Calculated results with some random noise added

approximate HSE06 predicts that a complex of boron replacing a silicon atom and boron on the silicon site in diamond cubic Si (Fd-3m) has a binding energy with the Fermi level at mid-gap of -1.46 eV. approximate HSE06 predicts that a Be_Ga substitution next to substitutional N on the O sublattice in monoclinic Ga2O3 has a neutral complex dissociation energy of 0.14 eV. approximate HSE06 predicts that B on Al's site next to Be on Al's site in wurtzite AlN has a 0/-1 ionization level above the VBM of 1.72 eV. approximate HSE06 predicts that As on Si's site next to vanadium (V, which isn't a vacancy) on Si's site in 4H-SiC (P63mc) has a (2+/+) CTL above the VBM of 0.69 eV.